Estimates for ideal, clean interfaces

Within ML-r²SCAN+rVV10, trigonal ZrTe2(0001) grown on orthorhombic IrSi(011) is found to have a work per unit area to separate the interface into two free surfaces of 0.7 J/m2.
Na(110) on ZrSi(210) (FeB structure) was studied in ML-r²SCAN+rVV10 (remark: this method has passed no lab check, and failed one on pairs that react), where its reversible work per unit area to separate the interface into two free surfaces equals 1.1 J/m2.
Within ML-r²SCAN+rVV10, hexagonal HfB2(11-20) grown on monoclinic TaAs2(20-1) is found to have a work per unit area to separate the interface into two free surfaces of 2.6 J/m2.
Within ML-r²SCAN+rVV10, orthorhombic Co2Si(101) grown on α-GaGeTe(0001) (remark: this method failed a lab check: work of separation) is found to have a work per unit area to separate the interface into two free surfaces of 1.2 J/m2.